amorphous As22Sn25Si7Se46 by ML-DFT (r2SCAN) (remark: a learned potential made the glass) -> zero-frequency dielectric constant 21.5
Sn0.75In0.18Zn0.07O1.84 glass by ML-DFT (r2SCAN) (remark: a learned potential made the glass) -> zero-frequency dielectric constant 14.9
Si–H glass (74 at.% Si and 26 at.% H, 2.140 g/cm3) by ML-DFT (r2SCAN) (remark: a learned potential made the glass) -> zero-frequency dielectric constant 13.4
amorphous Zn62Ga14W12Mg12 oxide by ML-DFT (r2SCAN) (remark: a learned potential made the glass) -> zero-frequency dielectric constant 13.3
amorphous Si26Ni40S34 by ML-DFT (r2SCAN) (remark: a learned potential made the glass) -> zero-frequency dielectric constant 13.3
Si–C–H glass (36 at.% Si, 40 at.% C and 24 at.% H, 1.929 g/cm3) by ML-DFT (r2SCAN) (remark: a learned potential made the glass) -> zero-frequency dielectric constant 7.11
Ti0.68Hf0.32O2 glass by ML-DFT (r2SCAN) (remark: a learned potential made the glass) -> zero-frequency dielectric constant 26.3
amorphous Na33Si23Se44 by ML-DFT (r2SCAN) (remark: a learned potential made the glass) -> zero-frequency dielectric constant 9.5